ML-r²SCAN gives the (202̄3) surface of hexagonal GeC in P6₂22 a surface energy per unit area of 1.49 J m-2.
ML-r²SCAN+rVV10 gives glassy Si-Ge-O-N (cation ratio Si:Ge = 78:22, N/(N+O) = 0.6) (remark: a learned potential made the glass) a Young's modulus E of 165 GPa.